ML-HSE06 gives Rb vacancy in Rb2MoO4 in Fddd (remark: further charges may be stable) a trap level E_t − E_v (0/-) of 0.98 eV.
ML-r2SCAN with HSE06 band edges predicts that Ti_Si in tetragonal Ca2GeSiN4 in I-4, #82 (remark: further charges may be stable) has a trap level E_t − E_v (0/-) of 4.11 eV.
ML-HSE06 gives F on Se's site in Mg2P2Se6 in R-3 (remark: further charges may be stable) a trap level E_t − E_v (0/-) of 0.87 eV.
ML-HSE06 predicts that Nb_Hf in monoclinic Hf2PdS6 in C2/m, #12 (remark: further charges may be stable) has a trap level E_t − E_v (0/-) of 1.08 eV.
ML-r2SCAN with HSE06 band edges predicts that Zr_Y in monoclinic yttrium fluoroselenide (YSeF) in P2_1/m, #11 (remark: further charges may be stable) has a trap level E_t − E_v (0/-) of 2.76 eV.
ML-DD-RSH-CAM gives Li_Hg in cubic HgSc2S4 in Fd-3m, #227 (remark: further charges may be stable) a trap level E_t − E_v (0/-) of 0.03 eV.
ML-HSE06 gives Si_i in tetragonal silicon ditelluride (SiTe2) in I-42d, #122 (remark: further charges may be stable) a trap level E_t − E_v (0/-) of 1.38 eV.
ML-HSE06 gives Y_In in tetragonal In3Ga2Ag10As5S20 in I-4, #82 (remark: further charges may be stable) a trap level E_t − E_v (0/-) of 1.73 eV.
ML-HSE06 predicts that Pd_Mg in monoclinic magnesium molybdate (MgMoO4) in P2/c, #13 (remark: further charges may be stable) has a trap level E_t − E_v (0/-) of 3.57 eV.
ML-r2SCAN with HSE06 band edges predicts that C_O in α-magnesium sulfate (remark: further charges may be stable) has a trap level E_t − E_v (0/-) of 4.79 eV.
ML-HSE06 gives Zr vacancy in Mg2Zr2Se6 in R-3 (remark: further charges may be stable) a trap level E_t − E_v (0/-) of 0.81 eV.
ML-HSE06 predicts that a vanadium atom occupying a titanium lattice site in monoclinic titanium pyroarsenate (TiAs2O7) in C2/c, #15 (remark: further charges may be stable) has a trap level E_t − E_v (0/-) of 2.92 eV.
ML-HSE06 predicts that S_N in monoclinic InGa7N8 in Cm, #8 (remark: further charges may be stable) has a trap level E_t − E_v (0/-) of 3.05 eV.
ML-HSE06 predicts that Mo_V in monoclinic lithium metavanadate (LiVO3) in Cm, #8 (remark: further charges may be stable) has a trap level E_t − E_v (0/-) of 4.14 eV.
ML-r2SCAN with HSE06 band edges gives v_As in monoclinic Be2Sn2As3P in C2, #5 (remark: further charges may be stable) a trap level E_t − E_v (0/-) of 0.83 eV.
ML-HSE06 gives Si_Ga in tetragonal CuMg2GaSe4 in I-42m, #121 (remark: further charges may be stable) a trap level E_t − E_v (0/-) of 2.21 eV.
ML-r2SCAN with HSE06 band edges predicts that Pd on N's site in Ga3AlN4 in P-43m (remark: further charges may be stable) has a trap level E_t − E_v (0/-) of 2.79 eV.
ML-r2SCAN with HSE06 band edges gives Ni on Ge's site in RaGe(AsO4)2 in C2/m (remark: further charges may be stable) a trap level E_t − E_v (0/-) of 2.22 eV.
ML-DD-RSH-CAM predicts that Li_Sr in triclinic Sr4Ge3SnO12 in P-1, #2 (remark: further charges may be stable) has a trap level E_t − E_v (0/-) of 2.27 eV.
ML-HSE06 gives Al_Ge in trigonal germanium dioxide (GeO2) in P3_221, #154 (remark: further charges may be stable) a trap level E_t − E_v (0/-) of 1.42 eV.
ML-r2SCAN with HSE06 band edges predicts that Li on Zn's site in Zn2GeSiN4 in I-4 (remark: further charges may be stable) has a trap level E_t − E_v (0/-) of 0.68 eV.
ML-r2SCAN+rVV10 with HSE06 band edges predicts that O_Se in hexagonal Rb2Se2 in P-62m, #189 (remark: further charges may be stable) has a trap level E_t − E_v (0/-) of 1.71 eV.
ML-r2SCAN with HSE06 band edges predicts that Nb_Si in cubic silicon nitride (Si3N4) in Fd-3m, #227 (remark: further charges may be stable) has a trap level E_t − E_v (0/-) of 4.30 eV.
ML-r2SCAN with HSE06 band edges predicts that Ca_Zn in rhombohedral Ca3ZnMnO6 in R-3c, #167 (remark: further charges may be stable) has a trap level E_t − E_v (0/-) of 4.07 eV.
ML-DD-RSH-CAM gives Ge_Sb in cubic Ce3Ni3Sb4 in I-43d, #220 (remark: further charges may be stable) a trap level E_t − E_v (0/-) of 0.11 eV.
ML-DD-RSH-CAM gives Cu_Zn in orthorhombic SrCaZnP2 in Cmc2_1, #36 (remark: further charges may be stable) a trap level E_t − E_v (0/-) of 0.16 eV.
ML-HSE06 gives Sr_Ga in monoclinic Sr3Ga2N4 in C2/c, #15 (remark: further charges may be stable) a trap level E_t − E_v (0/-) of 0.73 eV.
ML-HSE06 gives a vanadium atom occupying a tin lattice site in monoclinic Ca2PtSnO6 in P2_1/c, #14 (remark: further charges may be stable) a trap level E_t − E_v (0/-) of 1.78 eV.
ML-r2SCAN with HSE06 band edges predicts that K_Cd in trigonal K14Cd2O9 in P-3, #147 (remark: further charges may be stable) has a trap level E_t − E_v (0/-) of 1.45 eV.
ML-HSE06 gives interstitial O in CuYO2 in R-3m (remark: further charges may be stable) a trap level E_t − E_v (0/-) of 1.74 eV.
ML-HSE06 predicts that Bi on Se's site in YBiSe3 in P21/m (remark: further charges may be stable) has a trap level E_t − E_v (0/-) of 0.72 eV.
ML-HSE06 gives Cl on O's site in Zn2WO4 in C2/c (remark: further charges may be stable) a trap level E_t − E_v (0/-) of 1.06 eV.